Neural-network predictions for possibly hypothetical materials (not first-principles results):

With ML-DFT-r2SCAN, we obtain for largely disordered Al3Ru/amorphous Al2O3, with 2 interfacial O atoms per nm² (remark: a learned potential made the glass; this method failed a lab check) a metal gate effective work function of 3.69 eV.
Calculations on TiSbS3 [P21/m, monoclinic] with ML-DFT-HSE06 yield an estimated VBM–CBM gap of 0.21 eV.
With ML-r2SCAN with HSE06 band edges, we obtain for Cu on Mg's site in Mg2Cd2TeSe3 [P-4m2] (remark: further charges may be stable) a (-1/0) acceptor level above the valence band of 0.95 eV.
Calculations on InRuP2O8 [I-4m2, tetragonal] with ML-DFT-r2SCAN yield a conduction-band effective mass of 12.4 m₀.
Calculations on a Nb atom occupying a Hf lattice site in HfSe2 (hafnium diselenide) [P-3m1, trigonal] with ML-r2SCAN+rVV10 with HSE06 band edges (remark: further charges may be stable) yield a (0/+1) donor level above the valence band of 0.48 eV.
With ML-r2SCAN+rVV10, we obtain for amorphous Ga52As19Ge8Se21 (remark: a learned potential made the glass) a mass density of 5.15 g/cm^3.
Calculations on the Re(0001)/1L InSe junction with ML-r2SCAN+rVV10 with HSE06 band edges (remark: this method failed a lab check) yield an electron barrier height of 0.68 eV.
With ML-r2SCAN with HSE06 band edges, we obtain for an Y atom occupying a Ca lattice site in Ca3Bi3NbSi2O14 [P321, trigonal] (remark: further charges may be stable) a (0/+1) donor level above the valence band of 3.53 eV.
With ML-r2SCAN with HSE06's shift, we obtain for amorphous Ge68Sn10S22 (remark: a learned potential made the glass; this method failed a lab check) an estimated Tauc gap of 0.41 eV.
Calculations on Sr4ZnAgOsO9 [I4/m, tetragonal] with ML-DFT-r2SCAN yield a bulk modulus B of 120 GPa.
With ML-DFT-r2SCAN, we obtain for Ta10Ga6C [P-31m, trigonal] a heat of formation of -0.41 eV/atom.
With ML-r2SCAN with hybrid band edges, we obtain for the 1L WSe2/amorphous Ti0.7Hf0.3S2 interface (remark: a learned potential made the glass; this method failed a lab check) an electron injection barrier of 0.04 eV.
Calculations on a neutral Te vacancy in AgCd2AlTe4 [I-42m, tetragonal] (Te-rich) with ML-r2SCAN+rVV10 yield a defect formation energy of 2.71 eV.
With ML-DFT-HSE06, we obtain for amorphous Si87Ti13 oxynitride with 29% N (remark: a learned potential made the glass) an estimated bandgap energy with band tails included of 3.16 eV.
With ML-r2SCAN+rVV10, we obtain for C9H8AgN4O3 [P-1, triclinic] an effective mass (holes) of 9.5 m₀.
With ML-DFT-PBEsol, we obtain for a Lu3SbO7(023) slab [Cmcm, orthorhombic] an E_vac − E_VBM of 6.05 eV.